Machine-learning estimates (not calculations):

Calculations on rhombohedral ordered Mg₀.₄Zn₀.₆F₂ (R-3) with ML-r²SCAN+rVV10 (remark: without LO-TO splitting) yield a highest phonon wavenumber at q = 0 (without LO–TO splitting) of 556 cm⁻¹. Calculations on hexagonal MnLa₄OS₆ (P6₃mc) with ML-r²SCAN+rVV10 (remark: without LO-TO splitting) yield a highest phonon wavenumber at q = 0 (without LO–TO splitting) of 402 cm⁻¹. Calculations on triclinic Bi₆Cr₈Al₁₂Sb₄O₄₅ (P-1) with ML-r²SCAN (remark: without LO-TO splitting) yield a highest phonon wavenumber at q = 0 (without LO–TO splitting) of 854 cm⁻¹. With ML-r²SCAN, we obtain for triclinic IrRhAg₂O₈ (P-1) (remark: without LO-TO splitting) a highest phonon wavenumber at q = 0 (without LO–TO splitting) of 715 cm⁻¹. Calculations on monoclinic Al₇Ni₅O₁₆ (P2/m) with ML-r²SCAN (remark: without LO-TO splitting) yield a highest phonon wavenumber at q = 0 (without LO–TO splitting) of 798 cm⁻¹. Calculations on BaW2PtO9 (P21) with ML-r²SCAN (remark: without LO-TO splitting) yield a highest phonon wavenumber at q = 0 (without LO–TO splitting) of 930 cm⁻¹. Calculations on monoclinic Ti₃MgO₇ (Cc) with ML-HSE (remark: without LO-TO splitting) yield a highest phonon wavenumber at q = 0 (without LO–TO splitting) of 853 cm⁻¹. Calculations on Ba3Sb2O8 (R-3m) with ML-r²SCANh (remark: without LO-TO splitting) yield a highest phonon wavenumber at q = 0 (without LO–TO splitting) of 797 cm⁻¹. With ML-r²SCAN+rVV10, we obtain for triclinic C₂₀H₁₄ClNO₄ (P-1) (remark: without LO-TO splitting) a highest phonon wavenumber at q = 0 (without LO–TO splitting) of 3108 cm⁻¹. Calculations on Fr2AgPS4 (P-1) with ML-r²SCAN+rVV10 (remark: without LO-TO splitting) yield a highest phonon wavenumber at q = 0 (without LO–TO splitting) of 554 cm⁻¹. Calculations on monoclinic ZnMg₂Te₃ (Cc) with ML-HSEsol (remark: without LO-TO splitting) yield a highest phonon wavenumber at q = 0 (without LO–TO splitting) of 269 cm⁻¹. With ML-r²SCAN, we obtain for hexagonal Pd₆SrSb₄ (P-6m2) (remark: without LO-TO splitting) a highest phonon wavenumber at q = 0 (without LO–TO splitting) of 192 cm⁻¹.